formula	symmetry	case	functional	remark	result
aluminum containing dissolved iron at 550 kelvin	-	-	ML-r2SCAN meta-GGA	-	grain-boundary segregation free energy ΔG_seg -0.35 eV
HfMgCu	P63/mmc	-	ML-r2SCAN meta-GGA	-	formation enthalpy 0.00 eV per atom
KLi2Co3As2	R-3m	(0001) surface	ML-RPBE	-	DFT-RPBE adsorption energy E_ads of H 0.15 eV
BeInBSe4	I212121	-	ML-r2SCAN meta-GGA	-	mean κ_lat at 300 K with no phonon–isotope scattering (r2SCAN phonon BTE) 7.2 W/m·K
Ba2Sc2Se5	Pnna	-	ML-r2SCAN meta-GGA	-	mean κ_lat at 300 K with no phonon–isotope scattering (r2SCAN phonon BTE) 1.22 W/m·K
FeAl3Sb4	P-4m2	-	ML-r2SCAN meta-GGA	-	static dielectric constant ε0 14.7
Li4(OH)3Cl	P21/m	-	ML-r2SCAN meta-GGA	-	optical dielectric constant 2.20
amorphous Hf42Si37Y21 oxynitride with 50% N	-	-	ML-r2SCAN with HSE06's shift	a learned potential made the glass; this method failed a lab check	estimated Tauc gap energy ET 3.75 eV
KAuO2	Pmna	(011) surface, from the bulk band edges	ML-r2SCAN meta-GGA	-	E_vac − E_VBM 5.05 eV
Ca24Zn4CrV3O32	Fmmm	-	ML-r2SCAN+U	-	estimated Eg 0.76 eV
TaPd2Te2 (2L)	-	-	ML-r2SCAN+rVV10	this method failed a lab check	W_sep 0.374 J/m^2
MgGeTe	P3m1	-	ML-HSE06 hybrid DFT	-	estimated Eg 0.05 eV
In30As19Sb13Te38 glass	-	-	ML-r2SCAN+rVV10	a learned potential made the glass	E-modulus 30.1 GPa
Nb2Rh	P-6m2	-	ML-r2SCAN meta-GGA	-	shear modulus G 68 GPa
amorphous As81Sc14Y5 oxynitride with 23% N	-	-	ML-r2SCAN meta-GGA	a learned potential made the glass	formation energy -1.79 eV per atom
Dy2GeO5	P21/c	-	ML-r2SCAN meta-GGA	-	bulk modulus 128 GPa
ZrIr5	P6/mmm	-	ML-r2SCAN, quasi-harmonic to first order	-	direction-averaged linear expansion coefficient αL(300 K) computed with the r2SCAN functional 7.5 ppm/°C
Si0.58Sc0.39Y0.03O1.634N0.104 glass	-	-	an ML model of a learned potential	-	ρ_mass 2.92 g/cm^3
TiTeSeO8	P-1	-	ML-HSEsol	-	estimated Eg 3.62 eV
Si0.65Zr0.19Mg0.16O0.939N0.601 glass	-	-	ML-r2SCAN+rVV10	a learned potential made the glass	E-modulus 135 GPa
(Al2O3)0.259(HfO2)0.519(Ta2O5)0.119(Sc2O3)0.104 glass	-	-	ML-r2SCAN with HSE06's shift	a learned potential made the glass; this method failed a lab check	estimated Tauc gap energy ET 5.13 eV
baghdadite (Ca3ZrSi2O9)	-	Pr substitutional on Ca (Pr_Ca)	ML-r2SCAN with HSE06 band edges	further charges may be stable; 4f levels left out	ε(0/+1) − Ev 5.33 eV
SnHfS3	R-3	-	ML-r2SCAN+rVV10	-	me* 0.80 m0
ZnSnP2	P63/mmc	-	ML-HSEsol	without LO-TO splitting	highest Γ-point phonon frequency 368 cm^-1